Surrogate-model predictions

With surrogate r2SCAN+rVV10, we obtain for P-4m2 AlInP2(112) [zincblende (110)] on Fm-3m SrF2(110) a work of separation of 1.03 J/m².

Calculations on P-6m2 MoC(11-20) on Fm-3m LiI(111) with surrogate r2SCAN+rVV10 (remark: this method failed a lab check: work of separation) yield a work of separation of 0.87 J/m².

Calculations on tetragonal WO$_3$(001) with a TaN(10-11) (P-62m) overlayer with surrogate r2SCAN+rVV10 (remark: this method failed a lab check: work of separation) yield a work of separation of 1.72 J/m².

With surrogate r2SCAN+rVV10, we obtain for tetragonal Cu$_2$ZnGeSe$_4$(001) with a B2 TbMg(100) overlayer (remark: this method failed a lab check: work of separation) a work of separation of 2.94 J/m².

Calculations on cubic BaMoO$_3$(110) with a tetragonal Mo$_5$Si$_3$(100) overlayer with surrogate r2SCAN+rVV10 yield a work of separation of 2.13 J/m².

With surrogate r2SCAN+rVV10, we obtain for Pm-3m TbHg(110) on P63/mmc MnSb(10-10) a work of separation of 2.01 J/m².

Calculations on cubic CoSi$_2$(110) with a cubic TaIr$_3$(111) overlayer with surrogate r2SCAN+rVV10 yield a work of separation of 4.71 J/m².

With surrogate r2SCAN+rVV10, we obtain for Ag(111)/MoO$_3$(100) (remark: this method failed a lab check: a work of adhesion's change between two substrates) a work of separation of 0.78 J/m².